{"formula": "TiCs4O4", "sg": "P-1, #2", "xc": "ML-r2SCAN meta-GGA", "c-axis electron effective mass [m0]": 0.59}
{"formula": "EuLiCs2I6", "sg": "Fm-3m, #225", "xc": "ML-r2SCAN+rVV10", "mean atomic volume [A^3/atom]": 42.2}
{"formula": "ordered Ge0.75Si0.25O2", "sg": "P3221, #154", "case": "hydrogen in an interstitial position", "xc": "ML-r2SCAN, against HSE06's band edges", "ionization energy of the deepest defect level, measured from the nearer band edge [eV]": 1.22}
{"formula": "LaSiCl7", "sg": "P21, #4", "xc": "ML-r2SCAN+U", "elastic stiffness constant C12 [GPa]": 8}